KBiCuCl6 (C2/m) was studied in ML-r2SCAN+rVV10, where its hole effective mass equals 9.6 m0.
Within ML-r2SCAN+U, LaP₃Sc₄S₁₂ (P3m1, #156) is found to have a hole effective mass of 2.19 m0.
Cs₂K₂ICl₃ (Pbca, #61) was studied in ML-r2SCAN+rVV10, where its hole effective mass equals 4.4 m0.
Within ML-DFT-r2SCAN, Ba₂Sn₃O₈ (P2₁/m, #11) is found to have a hole effective mass of 4.9 m0.
Ag₂GeS₃ (Cc, #9) was studied in ML-DFT-r2SCAN, where its hole effective mass equals 1.26 m0.
Cs₂SrYbAs₂ (P4̄m2, #115) was studied in ML-r2SCAN+rVV10, where its hole effective mass equals 31.7 m0.
Within ML-DFT-r2SCAN, Ba₇Li₂Mg₂Cu₄P₈ (P2, #3) is found to have a hole effective mass of 0.61 m0.
Within ML-r2SCAN+rVV10, C₂H₇NZn₃S (P2₁/c, #14) is found to have a hole effective mass of 2.15 m0.
Cu₃TaTe₄ (copper tantalum telluride) (P4̄3m, #215) was studied in ML-r2SCAN+rVV10, where its hole effective mass equals 0.57 m0.
Within ML-r2SCAN+rVV10, C₁₁H₁₂N₄Ni₃S (P1̄, #2) is found to have a hole effective mass of 7.4 m0.
Sr₂Ta₄As₂S₁₅ (Ccce, #68) was studied in ML-r2SCAN+rVV10, where its hole effective mass equals 2.20 m0.
Ge13H18N8 (P-1) was studied in ML-r2SCAN+rVV10, where its hole effective mass equals 2.80 m0.
Within ML-r2SCAN+U+rVV10, K2Hg2NiBr8 (P-1) is found to have a hole effective mass of 3.4 m0.
CdMg₂O₃ (Fdd2, #43) was studied in ML-HSE06 with spin-orbit coupling where it matters, averaged at 300 K, over all directions, where its direction-averaged hole mass from HSE06 equals 2.63 m0.
Mn₃HgW₃O₁₄ (P1̄, #2) was studied in ML-r2SCAN+U, where its hole effective mass equals 5.2 m0.
Ra₂Ca₂Bi₂S (I4/mmm, #139) was studied in ML-r2SCAN+rVV10, where its hole effective mass equals 0.41 m0.
Within ML-r2SCAN+rVV10, F₂₀H₃₆P₆NiS₂ (P1̄, #2) is found to have a hole effective mass of 18.2 m0.
Within ML-r2SCAN+U, FeVSi₂O₆ (P2₁/c, #14) is found to have a hole effective mass of 25.8 m0.
Ra₃SnTe₂S₂ (P1̄, #2) was studied in ML-r2SCAN+rVV10, where its hole effective mass equals 1.89 m0.
Within ML-r2SCAN+U, BaV₁₀O₁₇ (C2/c, #15) is found to have a hole effective mass of 6.9 m0.
TlCrHfS₄ (Cm, #8) was studied in ML-DFT-r2SCAN, where its hole effective mass equals 1.00 m0.
Within ML-DFT-r2SCAN, Rb4Pd(PO4)2 (C2/m) is found to have a hole effective mass of 15.9 m0.
K₆MnSe₄ (R3̄, #148) was studied in ML-r2SCAN+rVV10, where its hole effective mass equals 14.8 m0.
PaIBrCl₂ (P4/n, #85) was studied in ML-r2SCAN+rVV10, where its hole effective mass equals 36 m0.
C₁₂H₁₂Br₂CdN₂ (C2/c, #15) was studied in ML-r2SCAN+rVV10, where its hole effective mass equals 4.5 m0.
Within ML-r2SCAN+rVV10, Tl4SnSe4 (P21/c) is found to have a hole effective mass of 1.06 m0.
KTiGaSi2O8 (P4mm) was studied in ML-DFT-r2SCAN, where its hole effective mass equals 3.3 m0.
Hf₃O₅(O₂) (R3̄m, #166) was studied in ML-r2SCAN+rVV10, where its hole effective mass equals 1.88 m0.
K3SbSeS3 (Cmc21) was studied in ML-DFT-r2SCAN, where its hole effective mass equals 2.69 m0.
SrMgCoN₂ (C2/m, #12) was studied in ML-DFT-r2SCAN, where its hole effective mass equals 3.12 m0.
Within ML-r2SCAN+rVV10, AlHTe (I2₁2₁2₁, #24) is found to have a hole effective mass of 0.83 m0.
Within ML-DFT-r2SCAN, SrHo2O4 (Pnma) is found to have a hole effective mass of 2.97 m0.